Machine-learning estimates, not calculations

According to ML-r2SCAN+rVV10, Ta2Se(001) on top of MgO(100) (remark: this method failed a lab check: work of separation) has an ideal work of separation (W_sep) of 0.42 J/m^2.
At the ML-r2SCAN+rVV10 level, Ti9Se2(010) on top of TiSi2(010) [Cmcm] shows an ideal work of separation (W_sep) of 3.03 J/m^2.
At the ML-r2SCAN+rVV10 level, CoSn2(100) on top of CaMoO4(101) (remark: this method failed a lab check: work of separation) shows an ideal work of separation (W_sep) of 0.53 J/m^2.
At the ML-r2SCAN+rVV10 level, Pt2Si(101) on top of Ge2As2Te5(0001) (remark: this method failed a lab check: work of separation) shows an ideal work of separation (W_sep) of 1.31 J/m^2.
According to ML-r2SCAN+rVV10, Mo3Ge(100) on top of HfMo2(100) has an ideal work of separation (W_sep) of 5.2 J/m^2.
According to ML-r2SCAN+rVV10, Cu3Au(111) on top of WSi2(110) has an ideal work of separation (W_sep) of 3.26 J/m^2.
At the ML-r2SCAN+rVV10 level, Nb5Se4(110) on top of Sr(10-10) shows an ideal work of separation (W_sep) of 1.43 J/m^2.
At the ML-r2SCAN+rVV10 level, CoSi2(110) on top of ZrW2(110) shows an ideal work of separation (W_sep) of 5.12 J/m^2.
At the ML-r2SCAN+rVV10 level, Ru(0001)/PtSi(011) (MnP type) (remark: this method has passed no lab check, and failed one on pairs that react) shows a separation work of 3.82 J/m^2.
According to ML-r2SCAN+rVV10, P42/mnm MoO2(100) on Cmcm DyCl3(010) (remark: this method failed a lab check: work of separation) has an ideal work of separation (W_sep) of 0.25 J/m^2.
At the ML-r2SCAN+rVV10 level, Pb(001) on Si-ended V3Si(111) (A15 structure) (remark: this method has passed no lab check, and failed one on pairs that react) shows a separation work of 1.78 J/m^2.
According to ML-r2SCAN+rVV10, Ni(111)/Nb2O5(100) (B-type pentoxide type) (remark: this method failed a lab check: a work of adhesion's change between two substrates) has a separation work of 1.33 J/m^2.
According to ML-r2SCAN+rVV10, CoGa(110) on top of Li(110) has an ideal work of separation (W_sep) of 2.05 J/m^2.
At the ML-r2SCAN+rVV10 level, V2AlC(0001) on top of ThRh3(110) shows an ideal work of separation (W_sep) of 5.12 J/m^2.
According to ML-r2SCAN+rVV10, F-43m NiMnSb(111) on Cmcm ZrSi2(021) has an ideal work of separation (W_sep) of 2.79 J/m^2.
According to ML-r2SCAN+rVV10, La(111)/HfO2(210) (polar orthorhombic hafnia structure) (remark: this method failed a lab check: a work of adhesion's change between two substrates) has a separation work of 1.83 J/m^2.
At the ML-r2SCAN+rVV10 level, FeAs2(101) on top of Ba2SnO4(001) shows an ideal work of separation (W_sep) of 0.74 J/m^2.
At the ML-r2SCAN+rVV10 level, Fd-3m LiZn(100) on P21/m Ir4Si5(001) shows an ideal work of separation (W_sep) of 2.46 J/m^2.
At the ML-r2SCAN+rVV10 level, Cr(110)/RuB2(110) (ruthenium diboride type) (remark: this method has passed no lab check, and failed one on pairs that react) shows a separation work of 4.81 J/m^2.
At the ML-r2SCAN+rVV10 level, BaAg2(011) on top of Li(100) shows an ideal work of separation (W_sep) of 0.89 J/m^2.
According to ML-r2SCAN+rVV10, Rh(001)/SnO2-terminated BaSnO3(001) (cubic perovskite type) (remark: this method failed a lab check: a work of adhesion's change between two substrates) has a separation work of 2.28 J/m^2.
According to ML-r2SCAN+rVV10, C2/m CoGe(100) on P43212 ZnP2(001) (remark: this method failed a lab check: work of separation) has an ideal work of separation (W_sep) of 1.68 J/m^2.
According to ML-r2SCAN+rVV10, NbGe2(0001) on top of FeGa3(111) (remark: this method failed a lab check: work of separation) has an ideal work of separation (W_sep) of 2.45 J/m^2.
According to ML-r2SCAN+rVV10, Pm-3n Nb3Pt(111) on Fm-3m Al(111) has an ideal work of separation (W_sep) of 4.02 J/m^2.